Surrogate-model predictions

ML-r2SCAN+rVV10 run on I4/mmm NbGa3(001) on Fd-3m YNi2(100) finished: work of separation = 3 J/m²
ML-r2SCAN+rVV10 run on Fm-3m LuS (100) on I-42d CuGaS₂ (110) (remark: this method failed a lab check: work of separation) finished: work of separation = 1.3 J/m²